Surrogate-model predictions

[estimated HSE06] cubic CeO2, nearest-neighbor pair of a Ta_Ce substitution and Ca on the Ce site (remark: shallow levels aren't counted): -1/-2 charge-state transition energy above the VBM = 3.45 eV
[ML-HSE06] wurtzite GaN, complex of As at a Ga site and a Ga_i interstitial (remark: shallow levels aren't counted): transition level above valence band (+3/+1) = 1.79 eV
[estimated HSE06] zinc-blende GaAs, Ag on Ga's site next to interstitial Cu (remark: shallow levels aren't counted): energy of the 0/-1 transition above the valence band top = 0.29 eV
[estimated HSE06] theta-Al2O3, substitutional Se on the O site and Ga occupying one Al site on neighbouring sites (remark: shallow levels aren't counted): ε(+3/+2) referenced to the valence band edge = 0.21 eV
[estimated HSE06] bixbyite In2O3 [Ia-3], calcium replacing an indium atom paired with a V_In vacancy (remark: shallow levels aren't counted): location of ε(+1/0) above the valence band edge = 0.98 eV
[estimated HSE06] quartz (SiO2) [P3221], Nb in place of one Si atom paired with P in place of one Si atom (remark: shallow levels aren't counted): transition level above valence band (+1/0) = 4.67 eV
[ML-estimated HSE06] bixbyite Y2O3, Si at a site normally held by Y next to Ti at a site normally held by Y (remark: shallow levels aren't counted): thermodynamic +3/+2 level above the valence band = 0.4 eV
[ML-HSE06] rock-salt MgO, N atom at an interstitial site beside substitutional Te on the O sublattice (remark: shallow levels aren't counted): transition level above valence band (+3/+2) = 1.09 eV
[surrogate HSE06] zinc-blende SiGe, F_i interstitial beside Sn replacing a Si atom, an ordered alloy (remark: shallow levels aren't counted): energy of the +1/-1 transition above the valence band top = 0.34 eV
[estimated HSE06] monoclinic HfO2 [P21/c], P_Hf-V_O complex (remark: shallow levels aren't counted): 0/-1 thermodynamic level (from VBM) = 4.25 eV
[estimated HSE06] bulk hexagonal BN, N substituting for B next to a Cr_i interstitial (remark: shallow levels aren't counted): ε(0/-1) − E_V = 5.25 eV
[ML-HSE06] 4H-SiC, F on the C sublattice immediately neighbouring Mg on the Si sublattice (remark: shallow levels aren't counted): +1/0 ionization level above the VBM = 1.83 eV
[surrogate HSE06] β-Si3N4, complex of hafnium on the silicon site and yttrium substituting for silicon (remark: shallow levels aren't counted): ε(0/-1) − E_V = 1 eV
[ML-HSE06] HfZrO4 [Pc], complex of germanium in place of one hafnium atom and a Mn_Hf substitution, an ordered alloy (remark: shallow levels aren't counted): thermodynamic -4/-5 level above the valence band = 5.06 eV
[estimated HSE06] β-Ga2O3, nearest-neighbor pair of La replacing a Ga atom and Be substituting for Ga (remark: shallow levels aren't counted): transition level above valence band (+1/0) = 1.01 eV
[estimated HSE06] cubic C [Fd-3m], complex formed by germanium on a lattice site and the vanadium interstitial (remark: shallow levels aren't counted): transition level above valence band (+2/+1) = 1.71 eV